Machine-learned estimates follow: all values approximate what the named method would give, and none is a calculation or measurement. Some random noise has been added.

Property: pair stabilization energy (energy saved by combining two neutral defects into a neutral complex); system: La at a site normally held by Ge immediately neighbouring an interstitial vanadium atom in SiGe (F-43m); estimated HSE06 value: about 2.1 eV.
The table lists the estimated HSE06 total association energy (energy released when the vacancy and all dopants come together, all species neutral) for a dopant-vacancy complex of composition PN2V in Ge (Fd-3m) as 4.9 eV.
When a vacancy decorated with three N on adjacent substitutional sites in silicon with a single B interstitial attached (remark: all defects neutral) is treated with estimated HSE06, the stepwise interstitial binding energy is 2.7 eV.
We consider Si (Fd-3m) containing a single Zn interstitial attached to the vacancy-centred In2V cluster, for which the estimated HSE06 incremental binding energy (separate cluster and interstitial minus the combined complex, all neutral) is about 3.1 eV.
For a vacant site bordered by two Ge and one Be in substitutional positions in Si, the estimated HSE06 total binding energy (neutral cluster relative to all its separate neutral parts, positive if bound) is 2.8 eV.
